Rough figures, taken from calculations and perturbed at random

β-Ga2O3, Ca in place of one Ga atom paired with an extra, interstitial Li atom by approximate HSE06 => energy of the +1/0 transition above the valence band top 0.28 eV
α-Al2O3 in R-3c, Cl on O's site next to interstitial H by approximate HSE06 (remark: a lower state of Cl_O–H_i(+3) may be missing) => +3/+2 thermodynamic level (from VBM) 0.62 eV
hafnon, HfSiO4, complex of an Al_Si substitution and a V_O vacancy by approximate HSE06 => transition level above valence band (-2/-3) 6.68 eV
Hf0.5Zr0.5O2 in hafnia's polar orthorhombic form, with Hf and Zr in alternate (001) planes, Y on the Hf site beside W replacing a Hf atom by approximate HSE06 => -1/-2 level relative to the VBM 4.84 eV
wurtzite AlN, Be_Al-V_N pair by approximate HSE06 => transition level for +2/+1 relative to the VBM 1.34 eV
monoclinic HfO2, first-neighbour pair formed by a single La atom replacing Hf and a single Sr atom replacing Hf by approximate HSE06 (remark: the host may rearrange around La_Hf–Sr_Hf(0); the host may rearrange around La_Hf–Sr_Hf(-1)) => 0/-1 thermodynamic level (from VBM) 1.09 eV